Compound  Functional  Remark  Result
interface of NaSbO3 with Sr0.5Ca0.5TiO3 on a (001) SrTiO3 substrate  an ML model of a dielectric-dependent hybrid with spin–orbit coupling  this method failed a lab check  valence-band offset (NaSbO3 minus Sr0.5Ca0.5TiO3) -1.1 eV
interface of NaNbO3 with BaTi0.75Ge0.25O3 on a (001) La0.5Y0.5ScO3 substrate  an ML model of a dielectric-dependent hybrid with spin–orbit coupling  this method failed a lab check  valence-band offset (NaNbO3 minus BaTi0.75Ge0.25O3) 0.0 eV
interface of YScO3 with PbTiO3 on a (001) LaScO3 substrate  an ML model of a dielectric-dependent hybrid with spin–orbit coupling  this method failed a lab check  valence-band offset (YScO3 minus PbTiO3) -1.1 eV
β-Ga2O3/β-Al0.25Ga1.75O3 on β-Al0.75In0.5Ga0.75O3(010)  an ML model of a dielectric-dependent hybrid with spin–orbit coupling  this method failed a lab check  valence-band offset (β-Ga2O3 minus β-Al0.25Ga1.75O3) 0.0 eV
interface of β-Ga2O3 with β-Al1.25Ga0.75O3 on a (−201) β-AlGaO3 substrate  an ML model of a dielectric-dependent hybrid with spin–orbit coupling  this method failed a lab check  valence-band offset (β-Ga2O3 minus β-Al1.25Ga0.75O3) 0.3 eV
interface of La0.5Y0.5ScO3 with CaGeO3 on a (001) LaAlO3 substrate  an ML model of a dielectric-dependent hybrid with spin–orbit coupling  this method failed a lab check  valence-band offset (La0.5Y0.5ScO3 minus CaGeO3) 0.6 eV
LaAl0.75Lu0.25O3/BaSnO3 on KTaO3(001)  an ML model of a dielectric-dependent hybrid with spin–orbit coupling  this method failed a lab check  valence-band offset (LaAl0.75Lu0.25O3 minus BaSnO3) 0.9 eV
interface of PbHfO3 with Ba0.5Sr0.5Zr0.75Sn0.25O3 on a (001) LaInO3 substrate  an ML model of a dielectric-dependent hybrid with spin–orbit coupling  this method failed a lab check  valence-band offset (PbHfO3 minus Ba0.5Sr0.5Zr0.75Sn0.25O3) 1.2 eV
interface of BiAl0.75Lu0.25O3 with LaScO3 on a (001) Sr0.5Ca0.5HfO3 substrate  an ML model of a dielectric-dependent hybrid with spin–orbit coupling  this method failed a lab check  valence-band offset (BiAl0.75Lu0.25O3 minus LaScO3) 0.5 eV
PbHfO3/BaTiO3 on BaZrO3(001)  an ML model of a dielectric-dependent hybrid with spin–orbit coupling  this method failed a lab check  valence-band offset (PbHfO3 minus BaTiO3) 0.3 eV
Ba0.5Pb0.5Zr0.5Sn0.5O3/KTaO3 on Ca0.5Pb0.5Zr0.75Ti0.25O3(001)  an ML model of a dielectric-dependent hybrid with spin–orbit coupling  this method failed a lab check  valence-band offset (Ba0.5Pb0.5Zr0.5Sn0.5O3 minus KTaO3) 0.5 eV
interface of Sr0.5Ca0.5TiO3 with AgTa0.5Nb0.5O3 on a (001) CaSnO3 substrate  an ML model of a dielectric-dependent hybrid with spin–orbit coupling  this method failed a lab check  valence-band offset (Sr0.5Ca0.5TiO3 minus AgTa0.5Nb0.5O3) -0.6 eV
interface of BiSc0.75In0.25O3 with AgNbO3 on a (001) BaSnO3 substrate  an ML model of a dielectric-dependent hybrid with spin–orbit coupling  this method failed a lab check  valence-band offset (BiSc0.75In0.25O3 minus AgNbO3) -0.1 eV
interface of PbSnO3 with Ba0.5Sr0.5Zr0.25Ti0.75O3 on a (001) LaInO3 substrate  an ML model of a dielectric-dependent hybrid with spin–orbit coupling  this method failed a lab check  valence-band offset (PbSnO3 minus Ba0.5Sr0.5Zr0.25Ti0.75O3) 0.3 eV
interface of Ba0.5Pb0.5TiO3 with CaSnO3 on a (001) GdScO3 substrate  an ML model of a dielectric-dependent hybrid with spin–orbit coupling  this method failed a lab check  valence-band offset (Ba0.5Pb0.5TiO3 minus CaSnO3) 1.7 eV
interface of KTaO3 with NaSbO3 on a (001) CaZr0.75Ti0.25O3 substrate  an ML model of a dielectric-dependent hybrid with spin–orbit coupling  this method failed a lab check  valence-band offset (KTaO3 minus NaSbO3) 0.5 eV
interface of NaTaO3 with La0.5Bi0.5ScO3 on a (001) PrScO3 substrate  an ML model of a dielectric-dependent hybrid with spin–orbit coupling  this method failed a lab check  valence-band offset (NaTaO3 minus La0.5Bi0.5ScO3) -0.7 eV
interface of AgNbO3 with LaSc0.25In0.75O3 on a (001) BaSnO3 substrate  an ML model of a dielectric-dependent hybrid with spin–orbit coupling  this method failed a lab check  valence-band offset (AgNbO3 minus LaSc0.25In0.75O3) 0.7 eV
NaSbO3/KSbO3 on BiAlO3(001)  an ML model of a dielectric-dependent hybrid with spin–orbit coupling  this method failed a lab check  valence-band offset (NaSbO3 minus KSbO3) -0.4 eV
interface of La0.5Y0.5AlO3 with BaTiO3 on a (001) KTa0.75Nb0.25O3 substrate  an ML model of a dielectric-dependent hybrid with spin–orbit coupling  this method failed a lab check  valence-band offset (La0.5Y0.5AlO3 minus BaTiO3) -0.3 eV
AgNbO3/K0.5Ag0.5Nb0.75Sb0.25O3 on SrTiO3(001)  an ML model of a dielectric-dependent hybrid with spin–orbit coupling  this method failed a lab check  valence-band offset (AgNbO3 minus K0.5Ag0.5Nb0.75Sb0.25O3) 0.6 eV
interface of β-AlGaO3 with β-In0.25Ga1.75O3 on a (001) β-Al0.75Ga1.25O3 substrate  an ML model of a dielectric-dependent hybrid with spin–orbit coupling  this method failed a lab check  valence-band offset (β-AlGaO3 minus β-In0.25Ga1.75O3) -0.2 eV
interface of β-Al0.75In0.5Ga0.75O3 with β-Al0.5Ga1.5O3 on a (−201) β-Ga2O3 substrate  an ML model of a dielectric-dependent hybrid with spin–orbit coupling  this method failed a lab check  valence-band offset (β-Al0.75In0.5Ga0.75O3 minus β-Al0.5Ga1.5O3) 0.3 eV
interface of PbSnO3 with KNbO3 on a (001) La0.5Bi0.5Al0.25In0.75O3 substrate  an ML model of a dielectric-dependent hybrid with spin–orbit coupling  this method failed a lab check  valence-band offset (PbSnO3 minus KNbO3) 0.3 eV
interface of β-Al1.25Ga0.75O3 with β-Al0.75Ga1.25O3 on a (010) β-Al1.25In0.25Ga0.5O3 substrate  an ML model of a dielectric-dependent hybrid with spin–orbit coupling  this method failed a lab check  valence-band offset (β-Al1.25Ga0.75O3 minus β-Al0.75Ga1.25O3) -0.1 eV
interface of Ba0.5Sr0.5HfO3 with SrZrO3 on a (001) Ba0.5Ca0.5ZrO3 substrate  an ML model of a dielectric-dependent hybrid with spin–orbit coupling  this method failed a lab check  valence-band offset (Ba0.5Sr0.5HfO3 minus SrZrO3) 0.1 eV
interface of β-Al1.25In0.5Ga0.25O3 with β-Al1.5Ga0.5O3 on a (−201) β-Al0.5Ga1.5O3 substrate  an ML model of a dielectric-dependent hybrid with spin–orbit coupling  this method failed a lab check  valence-band offset (β-Al1.25In0.5Ga0.25O3 minus β-Al1.5Ga0.5O3) 0.6 eV
interface of β-Al0.5In0.25Ga1.25O3 with β-AlIn0.25Ga0.75O3 on a (−201) β-In0.5Ga1.5O3 substrate  an ML model of a dielectric-dependent hybrid with spin–orbit coupling  this method failed a lab check  valence-band offset (β-Al0.5In0.25Ga1.25O3 minus β-AlIn0.25Ga0.75O3) 0.2 eV
interface of Ba0.5Pb0.5TiO3 with SrZrO3 on a (001) LaLuO3 substrate  an ML model of a dielectric-dependent hybrid with spin–orbit coupling  this method failed a lab check  valence-band offset (Ba0.5Pb0.5TiO3 minus SrZrO3) 1.2 eV
interface of LaScO3 with CaSnO3 on a (001) LaInO3 substrate  an ML model of a dielectric-dependent hybrid with spin–orbit coupling  this method failed a lab check  valence-band offset (LaScO3 minus CaSnO3) 0.6 eV
Ba0.5Sr0.5Hf0.5Sn0.5O3/LaAl0.5Y0.5O3 on YInO3(001)  an ML model of a dielectric-dependent hybrid with spin–orbit coupling  this method failed a lab check  valence-band offset (Ba0.5Sr0.5Hf0.5Sn0.5O3 minus LaAl0.5Y0.5O3) -0.6 eV
interface of β-Al0.25In0.5Ga1.25O3 with β-Al0.75Sc0.5Bi0.75O3 on a (001) β-Ga2O3 substrate  an ML model of a dielectric-dependent hybrid with spin–orbit coupling  this method failed a lab check  valence-band offset (β-Al0.25In0.5Ga1.25O3 minus β-Al0.75Sc0.5Bi0.75O3) -0.6 eV